monolayer phosphorene on TaS2 by ML-r2SCAN+rVV10 with HSE06 band edges (remark: this method failed a lab check) -> Schottky barrier to the conduction band 1.4 eV
single-layer HfSe₂ contacted by Pt(100) by ML-r2SCAN+rVV10 with HSE06 band edges (remark: this method failed a lab check) -> Schottky barrier to the conduction band 0.5 eV
single-layer SnO contacted by Re(0001) by ML-r2SCAN+rVV10 with HSE06 band edges (remark: this method failed a lab check) -> Schottky barrier to the conduction band 1.6 eV
single-layer WSSe (S side down) contacted by Mo(110) by ML-r2SCAN+rVV10 with HSE06 band edges (remark: this method failed a lab check) -> Schottky barrier to the conduction band 0.6 eV
monolayer HfSe2 on Au(111) by ML-r2SCAN+rVV10 with HSE06 band edges (remark: this method failed a lab check) -> Schottky barrier to the conduction band 0.2 eV
single-layer Bi₂Se₃ contacted by Y(101̄0) by ML-r2SCAN+rVV10 with HSE06 band edges (remark: this method failed a lab check) -> Schottky barrier to the conduction band -0.5 eV
single-layer SnSe contacted by Ni(111) by ML-r2SCAN+rVV10 with HSE06 band edges (remark: this method failed a lab check) -> Schottky barrier to the conduction band 0.6 eV
single-layer HfS₂ contacted by Ag(110) by ML-r2SCAN+rVV10 with HSE06 band edges (remark: this method failed a lab check) -> Schottky barrier to the conduction band 0.2 eV
single-layer WSi₂N₄ contacted by Sc(101̄0) by ML-r2SCAN+rVV10 with HSE06 band edges (remark: this method failed a lab check) -> Schottky barrier to the conduction band 0.1 eV
single-layer PbI₂ contacted by RhTe₂ by ML-r2SCAN+rVV10 with HSE06 band edges (remark: this method failed a lab check) -> Schottky barrier to the conduction band 0.8 eV
single-layer PdSe₂ contacted by Td-WTe₂ by ML-r2SCAN+rVV10 with HSE06 band edges (remark: this method failed a lab check) -> Schottky barrier to the conduction band 1.1 eV
monolayer MoSSe (S side down) on Ir(100) by ML-r2SCAN+rVV10 with HSE06 band edges (remark: this method failed a lab check) -> Schottky barrier to the conduction band 0.8 eV
single-layer ZrSe₃ contacted by Pd(111) by ML-r2SCAN+rVV10 with HSE06 band edges (remark: this method failed a lab check) -> Schottky barrier to the conduction band 0.4 eV
single-layer ZrS₂ contacted by NiSi₂(110) by ML-r2SCAN+rVV10 with HSE06 band edges (remark: this method failed a lab check) -> Schottky barrier to the conduction band 0.3 eV
single-layer α-In₂Se₃ (octahedral In down) contacted by Co(0001) by ML-r2SCAN+rVV10 with HSE06 band edges (remark: this method failed a lab check) -> Schottky barrier to the conduction band -0.3 eV
single-layer PtS₂ contacted by NbSe₂ by ML-r2SCAN+rVV10 with HSE06 band edges (remark: this method failed a lab check) -> Schottky barrier to the conduction band 1.4 eV